We used a machine-learned model to estimate what the named method would give for every value below; these are not calculations or measurements. Some random noise has been added.

Within ML-predicted r2SCAN, the dopant segregation energy (positive if the dopant prefers the semiconductor interior to every interface site) for Ga at a site normally held by Ge placed at the CoSi2-on-Ge(111) interface (remark: an idealized interface) comes to -0.4 eV.
Based on ML-predicted HSE06, the total association energy (energy released when the vacancy and all dopants come together, all species neutral) for the AsIn2V cluster in Si (Fd-3m) is estimated at 5.0 eV.
For the Ni-on-Ge substitution in the first coordination shell of one Mo atom in an interstitial position in Ge (Fd-3m), the association energy (energy released on pairing, with all species neutral) expected from ML-predicted HSE06 is 2.2 eV.
Estimated pairing energy (isolated neutral defects minus neutral pair, positive if bound) for one Ti atom in an interstitial position and a single Y atom replacing Zn side by side in ZnSe (ML-predicted HSE06): about 0.4 eV.
Result for a complex of Bi substituting for Si and substitutional Se on the Ge site at nearest-neighbour separation in SiGe, ML-predicted HSE06 level, binding energy (energy released when two neutral defects form a neutral pair): about 1.0 eV.
The ML-predicted HSE06 interstitial trapping energy (energy before capture minus energy after, neutral charge states throughout) for the complex formed when one B atom in an interstitial position joins a single B3V defect in silicon is 4.8 eV.
ML-predicted HSE06 | a vacancy on the Mo sublattice with the Mg_Mo substitutional defect as its nearest neighbour in bulk 2H-MoS2 (remark: all defects neutral) | defect-pair binding energy | 0.4 eV
Entry for Mo(110) deposited over P at an areal density of 4.6 nm^-2 on rock salt-type KCl(001) (remark: not checked against measurements): ML-predicted r2SCAN relaxed adhesion energy (work per area to split the interface, minimized over which surface keeps the impurity) = about 0.0 J/m2.
The ML-predicted r2SCAN functional places the segregation energy (negative when the best interface site is more stable than a site inside the semiconductor) for a substitutional Bi atom at the interface of Hf5Ge3 (Mn5Si3 type) on SiGe(110) (remark: an idealized interface) at -1.2 eV.
The ML-predicted HSE06 number for the pair binding energy (neutral charge states, negative if unbound) of tetragonal SrTiO3 containing Zn at a site normally held by Ti and an extra Zr atom between lattice sites as nearest neighbours is 4.5 eV.
In the ML-predicted HSE06 description of a pair of adjacent defects in bixbyite Y2O3 comprising Cl at an interstitial site and S occupying one O site, the binding energy (drop in energy from two distant neutral defects to one neutral pair) is about 0.21 eV.
The ML-predicted HSE06 value of the complex binding energy (sum of the two neutral formation energies minus that of the neutral pair) for a defect pair in Ge (Fd-3m) with N at an interstitial site next to one Mo atom in place of a host Ge atom is about 2.5 eV.
For the first-neighbour pair formed by As on the F sublattice and vanadium substituting for Ca in CaF2 (Fm-3m), the pairing energy (isolated neutral defects minus neutral pair, positive if bound) at the ML-predicted HSE06 level of theory is about 6.47 eV.
Estimated pair stabilization energy (energy saved by combining two neutral defects into a neutral complex) for the first-neighbour pair formed by substitutional Cu and P on a host lattice site in germanium (ML-predicted HSE06): 1.8 eV.
Question: For substitutional Se on the N site and a single In atom replacing Si side by side in β-Si3N4, what is the neutral-state binding energy in ML-predicted HSE06? Answer: about 4.9 eV.
Estimated pair binding energy for a pair of adjacent defects in rutile SnO2 comprising the Co interstitial and substitutional F on the O site (remark: all defects neutral) (ML-predicted HSE06): -0.61 eV.
